In place of calculations or measurements, all entries below give a machine-learned model's estimate of what the named method would yield. Some random noise has been added.

The pair binding energy (energy of the isolated neutral defects minus that of the neutral pair) that surrogate HSE06 assigns to an interstitial Fe atom paired with one Pd atom in place of a host Si atom at nearest-neighbour distance in silicon is 1.8 eV.
Surrogate HSE06 predicts the complex binding energy (sum of the two neutral formation energies minus that of the neutral pair) for a pair of adjacent defects in zinc-blende AlAs comprising one Au atom in an interstitial position and one Si atom in place of a host As atom to be 1.0 eV.
For Cr(110) in contact with Ta2C(01-12) (anti-CdI2 structure) across an interface containing 1.3e15 atoms/cm² of N (remark: this method has passed no lab check, and failed one on pairs that react), the work of separation (relaxed, with the impurity staying on whichever surface gives the lower energy) expected from surrogate r2SCAN+rVV10 is about 2.94 J/m2.
Property: pair binding strength (energy by which the neutral pair lies below its separate neutral constituents); system: the first-neighbour pair formed by Sb on the Al sublattice and Au on the Al sublattice in α-Al2O3; surrogate HSE06 value: 6.57 eV.
The surrogate HSE06 prediction for the pairwise binding energy of the Si_O substitutional defect and the H_i defect side by side in SrTiO3 (remark: all defects neutral) is about 1.6 eV.
Surrogate r2SCAN segregation energy per atom (most stable interface position minus a position inside the semiconductor) for a substitutional Be atom at the boundary between Si(110) and a film of LaSn3 (relaxed from COD 5910073) (remark: an idealized interface): -2.2 eV.
Estimated minimum segregation energy (interface minus semiconductor interior, at the most favourable site) for Te on the Si sublattice in the interfacial region of Hf5Ga3/SiGe(110) (remark: an idealized interface) (surrogate r2SCAN): -2.2 eV.
Property: segregation energy (negative when the best interface site is more stable than a site inside the semiconductor); system: HfRh (relaxed from COD 1522742) on Si(111) with the Mg_Si substitutional defect at the interface (remark: an idealized interface); surrogate r2SCAN value: about -3.22 eV.
Note on a substitutional Ga atom sitting between the ScCu2Ga (relaxed from COD 1524876) film and the Ge(001) surface (remark: an idealized interface): interfacial segregation energy with surrogate r2SCAN is -0.53 eV.
The surrogate r2SCAN interfacial segregation energy (energy at the preferred interface site, taking the semiconductor interior as zero) for an interface between LaRh3 and Ge(001) containing one F atom in an interstitial position (remark: an idealized interface) is -2.6 eV.
The surrogate r2SCAN+rVV10 value of the relaxed work of separation for Al(111) on Nb-ended NbB2(0001) (aluminium diboride structure) with a sheet density of 1.4e15 S atoms per cm² where the two meet (remark: this method has passed no lab check, and failed one on pairs that react) is 1.3 J/m2.
We report the surrogate HSE06 sequential binding energy (energy with which the preformed neutral cluster holds one further neutral interstitial) for one N atom in an interstitial position bound to the In4V cluster in Si as 1.93 eV.
